Estimates for ideal, clean interfaces

With estimated r²SCAN+rVV10, we obtain for GaF3(0001)/BiF3(101) an interface separation energy of 0.62 J m⁻². Calculations on Mo2N(001)/BeF2(01-11) with estimated r²SCAN+rVV10 (remark: this method failed a lab check: work of separation) yield an interface separation energy of 0.93 J m⁻². With estimated r²SCAN+rVV10, we obtain for ScNi2(100)/CsPbF3(100) (remark: this method failed a lab check: work of separation) an interface separation energy of 2.54 J m⁻². With estimated r²SCAN+rVV10, we obtain for NiSb(10-10)/HoMg(100) an interface separation energy of 2.84 J m⁻². Calculations on fcc Co(100)/V3Si(110) with estimated r²SCAN+rVV10 yield an interface separation energy of 4.83 J m⁻². Calculations on Ru2B3(10-12)/HoRh(110) with estimated r²SCAN+rVV10 yield an interface separation energy of 3.84 J m⁻². With estimated r²SCAN+rVV10, we obtain for YZn(100)/ZrTe(10-10) an interface separation energy of 1.87 J m⁻². Calculations on Sr(10-11)/GeSe(100) with estimated r²SCAN+rVV10 (remark: this method failed a lab check: work of separation) yield an interface separation energy of 1.28 J m⁻². With estimated r²SCAN+rVV10, we obtain for ScNi2(111)/KNdS2(0001) (remark: this method failed a lab check: work of separation) an interface separation energy of 0.52 J m⁻². Calculations on Ia-3 Y2O3(110) on Pca21 ZrO2(110) with estimated r²SCAN+rVV10 yield an interface separation energy of 3.18 J m⁻². Calculations on I-4 Ni3P(100) on C2/m TiO(20-1) with estimated r²SCAN+rVV10 yield an interface separation energy of 2.95 J m⁻². Calculations on the interface between Pt3Sn(111) and IrSi(011) with estimated r²SCAN+rVV10 (remark: this method has passed no lab check, and failed one on pairs that react) yield a work of interfacial separation per unit area of 3.01 J m⁻². With estimated r²SCAN+rVV10, we obtain for ZrSi(001)/Ba3SnO(100) an interface separation energy of 1.29 J m⁻². With estimated r²SCAN+rVV10, we obtain for R-3c GaF3(0001) on P42/mnm SnO2(100) an interface separation energy of 1.2 J m⁻². With estimated r²SCAN+rVV10, we obtain for P3121 IrGe4(10-10) on I4/mmm MoSi2(110) an interface separation energy of 2.65 J m⁻². With estimated r²SCAN+rVV10, we obtain for Pnma Cr3C2(101) on P63/mmc InGaO3(11-20) (remark: this method failed a lab check: work of separation) an interface separation energy of 2.66 J m⁻². Calculations on Pm-3m BaMoO3(100) on P-43m Cu3NbS4(110) with estimated r²SCAN+rVV10 (remark: this method failed a lab check: work of separation) yield an interface separation energy of 0.83 J m⁻². With estimated r²SCAN+rVV10, we obtain for Cu(100)/ZnAl2O4(100) (remark: this method failed a lab check: work of separation) an interface separation energy of 1.59 J m⁻². With estimated r²SCAN+rVV10, we obtain for P6222 NbGe2(0001) on P42/mnm TaO2(100) an interface separation energy of 1.49 J m⁻². With estimated r²SCAN+rVV10, we obtain for Ta(110)/CaTiSiO5(100) (remark: this method failed a lab check: work of separation) an interface separation energy of 2.17 J m⁻². With estimated r²SCAN+rVV10, we obtain for K(111)/TaB(111) an interface separation energy of 1.05 J m⁻². Calculations on NbRu(101)/YNiBi(100) with estimated r²SCAN+rVV10 (remark: this method failed a lab check: work of separation) yield an interface separation energy of 2.88 J m⁻². With estimated r²SCAN+rVV10, we obtain for Pm-3m Na3OCl(110) on R-3m RbDyO2(10-14) an interface separation energy of 0.71 J m⁻². With estimated r²SCAN+rVV10, we obtain for SrHg(110)/trigonal Si3N4(10-10) (remark: this method failed a lab check: work of separation) an interface separation energy of 2.33 J m⁻². Calculations on Ru(10-11)/Ag2SiO3(001) with estimated r²SCAN+rVV10 (remark: this method failed a lab check: work of separation) yield an interface separation energy of 2.65 J m⁻². Calculations on tetragonal YSi2(001)/GaSb(100) with estimated r²SCAN+rVV10 (remark: this method failed a lab check: work of separation) yield an interface separation energy of 1.32 J m⁻². Calculations on Cd(10-11)/NiO(100) with estimated r²SCAN+rVV10 (remark: this method failed a lab check: work of separation) yield an interface separation energy of 0.77 J m⁻². With estimated r²SCAN+rVV10, we obtain for Ti3InN(110)/Ge(100) (remark: this method failed a lab check: work of separation) an interface separation energy of 4.12 J m⁻². Calculations on Cmcm Ta3N5(001) on P21/c Sr2B2O5(101) with estimated r²SCAN+rVV10 yield an interface separation energy of 1.66 J m⁻². With estimated r²SCAN+rVV10, we obtain for Pm-3m TiRe(110) on Pnma Ir2Si(100) an interface separation energy of 5.39 J m⁻². Calculations on Nb3Si2(111)/Pd2Ge(11-21) with estimated r²SCAN+rVV10 yield an interface separation energy of 3.59 J m⁻². With estimated r²SCAN+rVV10, we obtain for PdCu3(100)/rhombohedral Ga2O3(01-12) (remark: this method failed a lab check: work of separation) an interface separation energy of 1.68 J m⁻².